# Neural-network predictions for possibly hypothetical materials (not first-principles results)

## LaAlS3 (P21/m), at 300 K
ML-r2SCAN results
median relaxation time τ of the heat carriers: 7.4 ps

## CrO₂F₂(001) slab (P2₁/c)
ML-r²SCAN+rVV10 results
predicted surface band gap: 2.87 eV